Surrogate-model predictions

- 2H-WS2 (space group P63/mmc), Sn on W's site next to a vacancy of W: estimated DFT-HSE06 E_bind (energy cost of separating the pair) for neutral pair from neutral constituents 0.96 eV
- β-Ga2O3 (space group C2/m), Ba on Ga's site next to Ca on Ga's site: estimated DFT-HSE06 E_bind (energy cost of separating the pair) for neutral pair from neutral constituents 1.05 eV